Estimates for ideal, clean interfaces

estimated r2SCAN+rVV10 predicts that a Fm-3m LaH2 (111)/P2/c MgWO4 (010) stack (remark: this method failed a lab check: work of separation) has an ideal work of separation of 0.96 J/m².

estimated r2SCAN+rVV10 gives a Fm-3m K2SnCl6 (110)/I4/mmm Sr4As2O (001) stack an ideal work of separation of 0.64 J/m².

estimated r2SCAN+rVV10 predicts that Pnnm CuSe2(001) on Pmmn Ag3Sn(001) has an ideal work of separation of 1.18 J/m².

estimated r2SCAN+rVV10 gives a Fm-3m Rh (110)/Fm-3m LaTe (100) stack an ideal work of separation of 2.9 J/m².

estimated r2SCAN+rVV10 predicts that the Ir (111)–ZrSi (111) interface (remark: this method has passed no lab check, and failed one on pairs that react) has an ideal work of separation of 4.26 J/m².

estimated r2SCAN+rVV10 gives a Pm-3n W (100)/Fd-3m MgCu2 (100) stack an ideal work of separation of 4.48 J/m².

estimated r2SCAN+rVV10 predicts that an I4/m Zr5Te4 (100)/Pm-3m VRh3 (110) stack has an ideal work of separation of 2.95 J/m².

estimated r2SCAN+rVV10 gives a P-43m Cu3NbSe4 (110)/Ibam SiS2 (010) stack an ideal work of separation of 0.38 J/m².

estimated r2SCAN+rVV10 gives a P4/mbm KAlF4 (001)/I-42m Zr3GeO8 (001) stack an ideal work of separation of 0.3 J/m².

estimated r2SCAN+rVV10 gives Fm-3m Pd(100) on R-3 CaSnO3(10-14) (remark: this method failed a lab check: work of separation) an ideal work of separation of 1.5 J/m².

estimated r2SCAN+rVV10 gives a F-43m SiC (110)/Fm-3m Cs2TeCl6 (110) stack an ideal work of separation of 0.66 J/m².

estimated r2SCAN+rVV10 predicts that Cmcm ZrSi(001) on P-3m1 CaZn2As2(0001) (remark: this method failed a lab check: work of separation) has an ideal work of separation of 1.7 J/m².